# Output of a DFT surrogate

| formula | symmetry | system | functional | remark | result |
|---|---|---|---|---|---|
| Zn₂Zr₃O₈ | No. 12 | (001) slab, from the bulk band edges | ML-HSE06 | - | valence band maximum below the vacuum level 8.0 eV |
| YFe4Ge2 | P42/mnm | - | ML-r2SCAN | without LO-TO splitting | maximum zone-center phonon frequency (no LO-TO splitting) 290 cm^-1 |
| ZrH deposited on diamond(110) | - | - | ML-r2SCAN with HSE06 band edges | this method failed a lab check | n-type Schottky barrier 4.4 eV |
| BaMg₂Ga₂N₄ | No. 83 | (110) slab | ML-r2SCAN | - | valence band maximum below the vacuum level 2.2 eV |
| RhPt₃Ga₄ | No. 123 | - | ML-r2SCAN | - | ΔHf -0.6 eV/atom |
| LuSi deposited on AlN(101̄0) | - | - | ML-r2SCAN | - | interface energy 1.9 J/m^2 |
| Ag₁₂BiAl₁₁Se₁₂S₁₂ | No. 1 | - | ML-r2SCAN | - | G-modulus 16 GPa |
| Ca₂Te₂Sb₃ | No. 12 | (201̄) slab | ML-r2SCAN+rVV10 | - | surface energy 0.4 J/m^2 |